Within ML-r²SCAN, Fe2CdGe (R3m) is found to have an A^U of 1.9.

Within ML-r²SCAN, Mg1 O4 (P2/m) is found to have an A^U of 4.

Within ML-r2SCAN+rVV10, Ag2 Ra1 Sb4 Y1 (P4mm) is found to have an A^U of 0.4.

C<sub>26</sub>H<sub>18</sub>Sn<sub>4</sub> (P-1) was studied in ML-r2SCAN+rVV10, where its A^U equals 5.

Ba7Sn9O24 (R3m) was studied in ML-r²SCAN, where its A^U equals 0.06.

Within ML-r²SCAN, F6 Ga1 Mg1 Na1 (P222<sub>1</sub>) is found to have an A^U of 0.26.

Within ML-r²SCAN, Ta21 Ti5 V14 (Cmmm) is found to have an A^U of 0.10.

Ga1 In8 Mg2 (P4/mmm) was studied in ML-r²SCAN, where its A^U equals 1.3.

AuPtAs2 (P2/m) was studied in ML-r2SCAN+rVV10, where its A^U equals 3.

TaTi7Nb4Sn4 (P4/mmm) was studied in ML-r²SCAN, where its A^U equals 0.6.

Mg2 Mo5 Ti2 Zr1 (Immm) was studied in ML-r²SCAN, where its A^U equals 0.7.

Mo1 O7 P2 Sr1 (P-1) was studied in ML-r2SCAN+U, where its A^U equals 1.7.

Ge1 Hf6 Sn2 (P-62m) was studied in ML-r²SCAN, where its A^U equals 0.3.

Y2CrNi3Si4 (P-4m2) was studied in ML-r²SCAN, where its A^U equals 0.22.

Within ML-r²SCAN, Sc3Ti2Si6B3 (P63/mmc) is found to have an A^U of 0.05.

Hf2 O8 Ta1 Te16 Ti11 (Pca2<sub>1</sub>) was studied in ML-r2SCAN+rVV10, where its A^U equals 1.7.

Ag3 As1 O4 (C2/c) was studied in ML-r²SCAN, where its A^U equals 1.8.

B3 Ta1 W2 (Cmcm) was studied in ML-r²SCAN, where its A^U equals 0.14.

Within ML-r2SCAN+rVV10, Ag1 Hf1 Rb1 S3 (P2<sub>1</sub>/m) is found to have an A^U of 2.1.

ScRuPGa (Pmmm) was studied in ML-r²SCAN, where its A^U equals 0.6.

Within ML-r²SCAN, Cr4 N2 Sn1 Zn1 (P-6m2) is found to have an A^U of 0.05.

Within ML-r²SCAN, Al3 Ni4 Sc1 Sr2 (P-4m2) is found to have an A^U of 0.7.

Within ML-r2SCAN+U, As1 O5 V2 (I4<sub>1</sub>/amd) is found to have an A^U of 0.3.

Within ML-r²SCAN, Ir1 O6 Sm2 Sr1 (P2<sub>1</sub>/c) is found to have an A^U of 1.0.